Formula	Symmetry	Theory	Remark	Maximum zone-center phonon frequency (no LO-TO splitting) [cm^-1]
MgBiSeI	Pmc21	ML-HSEsol	without LO-TO splitting	281
Sr₂SeS	I4̄2d	ML-r2SCAN+rVV10	without LO-TO splitting	222
Na₂TaN₃	C2/m	ML-r2SCAN	without LO-TO splitting	1137
Zr₂Ti₆CrAg₃C₃	P4/mmm	ML-r2SCAN	without LO-TO splitting	628
Co₅In	Pmmn	ML-r2SCAN	without LO-TO splitting	281
Ba₂SrMg₃Al₂O₈F₂	I4/mcm	ML-r2SCAN	without LO-TO splitting	805
TiTa2B6	P6/mmm	ML-r2SCAN	without LO-TO splitting	817
Ca2Mg2(SeN2)N2	P63/mmc	ML-HSE06	without LO-TO splitting	1126
Sr₂AlInTe₅	Cmc2₁	ML-r2SCAN+rVV10	without LO-TO splitting	358
Ca4O(PO4)2	P21	ML-r2SCAN	without LO-TO splitting	1125
Ti₃Rh₂C	P4₁32	ML-r2SCAN	without LO-TO splitting	604
Ba₂Na₄Al₂O₁₁	Cc	ML-r2SCAN+U	without LO-TO splitting	1021